# Machine-learning estimates for materials that may not exist (not simulated directly)

ML-r²SCAN and r²SCAN+rVV10 run on Sc4SeS5 (Pmmm) finished: static dielectric constant κ = 20
ML-r²SCAN run on monoclinic KNaIn2S2Cl4 (51-1) (#15) finished: E_vac − E_VBM = 6.4 eV
ML-r²SCAN+rVV10 run on hexagonal Ca3Zr2Bi3 (#193) finished: modulus of elasticity in shear = 33 GPa
an ML model of a dielectric-dependent hybrid+SOC run on Ba0.5Pb0.5TiO3/BaTiO3, (001) orientation, at the in-plane lattice constant of La0.5Y0.5Ga0.25Sc0.75O3 (remark: this method failed a lab check) finished: conduction band discontinuity ΔEc (positive if higher in BaTiO3) = 0.0 eV
ML-r²SCAN run on BaPt2In2 (I4/mmm), (103) surface finished: E_vac − EF = 3.4 eV
ML-r²SCAN, quasi-harmonic to first order run on cubic Cr6RuSi (#200) finished: mean linear thermal expansion coefficient at room temperature from r2SCAN = 10 ppm/K
ML-r²SCAN run on amorphous Sn0.5Ga0.33Hf0.17O1.835 (remark: a learned potential made the glass) finished: static dielectric constant = 14
ML-r²SCAN run on rhombohedral Zn4MnO6 (#167) finished: formation energy from the elements = -1.6 eV atom⁻¹
ML-r²SCAN+rVV10 run on bilayer LiTi2O4(OH) (remark: this method failed a lab check) finished: work of adhesion = 0.48 J/m2
ML-r²SCAN run on orthorhombic Mg5Rh6Ge (#71) finished: modulus of elasticity in shear = 77 GPa
ML-r²SCAN run on Pt (Fm-3m), dilute Ta solute finished: enthalpy of dissolution of the solute from its elemental form = -3.8 eV
ML-r²SCAN+rVV10 run on CuZn(110)–Li2SiO3(100) (lithium metasilicate structure) interface (remark: this method failed a lab check) finished: interfacial work of separation = 0.4 J/m2
ML-r²SCAN with HSE06 band edges run on Sc3RuC4/Si(100) Schottky junction, with segregated Er (remark: this method failed a lab check; 4f levels left out) finished: n-type SBH = 0.2 eV
an ML model of the study of adsorption in HSE06+D4 (starting from r²SCAN's structures) run on hexagonal Ba2Sn4Co6I3 (0001) (#187) finished: ΔE_C* (HSE06+D4) = 4.2 eV
ML-HSE run on InFe2BiAt2O4 (P21/m) finished: estimated E_gap = 1.4 eV
ML-r²SCAN run on amorphous B25Co50Fe16P9 (remark: a learned potential made the glass; the modulus is about 15% above a fully relaxed glass's) finished: elastic modulus (E) = 193 GPa